Values estimated by a neural network for real and hypothetical materials

ML-r²SCAN+rVV10 run on NH4La(C2O4)(SeO4)·H2O (P21/c) finished: electron effective mass = 4.7 electron masses
ML-HSE06 on a learned potential's paths run on YTaO4 (P21/c), migration of the O vacancy, ion charge: -2, path: the easiest finished: migration barrier = 0.66 eV